{"formula": "monoclinic Ba4CoCuIrNi", "sg": "#12", "xc": "ML-r2SCAN+rVV10", "spin polarisation of the current [%]": 13}
{"formula": "cubic Au6Gd3Sn2", "sg": "#229", "xc": "ML-DFT-r2SCAN", "spin polarisation of the current [%]": 0}
{"formula": "trigonal Co6LaP6Sn2Y2", "sg": "#164", "xc": "ML-DFT-r2SCAN", "spin polarisation of the current [%]": 22}
{"formula": "monoclinic Pu2Ru3Si4", "sg": "#14", "xc": "ML-DFT-r2SCAN", "spin polarisation of the current [%]": -32}